Properties predicted by machine learning for known or invented materials.

ML-r2SCAN, averaged at 300 K, over all directions gives rhombohedral AgCS2 (R-3) an average effective mass of holes of 1.70 m0.